Estimates for ideal, clean interfaces

Formula  Method  Remark  W_sep [J m-2]
NbAu2(11-20)/HfGe2(010) interface  ML-r²SCAN+rVV10  -  3.3
MgAg(100)/Au(100) interface  ML-r²SCAN+rVV10  -  2.8
Mo2C(101)/Ru2B3(10-12) interface  ML-r²SCAN+rVV10  -  4.9
I4/m Zr5Te4(100) on Pnma Ru2Si(010)  ML-r²SCAN+rVV10  -  2.2
CuSe2(010)/ferroelectric orthorhombic ZrO2(100) interface  ML-r²SCAN+rVV10  this method failed a lab check: work of separation  0.4
NbGe2(10-11)/ZrSi2(021) interface  ML-r²SCAN+rVV10  -  2.6
P-6m2 WN(10-12) on Pm-3m Ti3AlC(100)  ML-r²SCAN+rVV10  -  4.8
AlP(111)B/GaAs(111)A interface  ML-r²SCAN+rVV10  -  2.7
P63/mmc NiAs(10-11) on P4/mmm NbIr(100)  ML-r²SCAN+rVV10  -  3.7
CaZrO3(010)/AlInAs2(112) [zincblende (110)] interface  ML-r²SCAN+rVV10  -  0.8
CuSe2(101)/Au(110) interface  ML-r²SCAN+rVV10  -  1.3
CrB(021)/Be(10-11) interface  ML-r²SCAN+rVV10  -  5.3
VP(10-10)/RbAlF4(100) interface  ML-r²SCAN+rVV10  this method failed a lab check: work of separation  0.2
MgPSe3(0001)/Ge4As2Te7(0001) interface  ML-r²SCAN+rVV10  -  0.2
Pm-3m MgAu(100) on I41/amd Sn(110)  ML-r²SCAN+rVV10  -  1.6
ErMg(110)/NaAlF4(010) interface  ML-r²SCAN+rVV10  this method failed a lab check: work of separation  0.9
Ta5Si3(101)/Nb5Si3(110) interface  ML-r²SCAN+rVV10  -  4.4
TiSi(210)/TiSe(10-10) interface  ML-r²SCAN+rVV10  -  1.4
Mg(0001) in contact with NiSi2(111)  ML-r²SCAN+rVV10  this method has passed no lab check, and failed one on pairs that react  1.7
Hf5Ge3(10-10)/Co2FeAl(100) interface  ML-r²SCAN+rVV10  -  4.4
P63/mcm Sc5Ge3(0001) on P6322 Ni3N(0001)  ML-r²SCAN+rVV10  -  3.9
PtCoO2(01-12)/PrOBr(001) interface  ML-r²SCAN+rVV10  this method failed a lab check: work of separation  0.4
CuAl(11-2)/PdAs2(110) interface  ML-r²SCAN+rVV10  -  2.2
I4/mmm TiAl3(001) on Pm-3m HoRh(100)  ML-r²SCAN+rVV10  -  4.3
Ti3Se4(10-10)/GaAs(110) interface  ML-r²SCAN+rVV10  this method failed a lab check: work of separation  1
Tc(0001)/hexagonal Co(0001) interface  ML-r²SCAN+rVV10  -  4.7
VRh3(110)/AgScO2(11-20) interface  ML-r²SCAN+rVV10  this method failed a lab check: work of separation  2
SiC2N4(110)/RuSi(110) interface  ML-r²SCAN+rVV10  -  0.7
TiSb2(101)/PbTe(100) interface  ML-r²SCAN+rVV10  this method failed a lab check: work of separation  0.8
NbFeSb(110)/CsCl(100) interface  ML-r²SCAN+rVV10  -  0.9
Cmcm NbB(001) on I41/amd Sn(100)  ML-r²SCAN+rVV10  -  2.7
PdCoO2(0001)/CaCO3(10-11) interface  ML-r²SCAN+rVV10  this method failed a lab check: work of separation  1.1